Output of a DFT surrogate for materials that may not exist (not simulated directly)

Task: estimate the ML-DFT (r2SCAN) result for the (100) surface plane of Ag2 Ba1 Se4 Sn1 [Ama2, #40].
Answer: E_vac − E_VBM 4.45 eV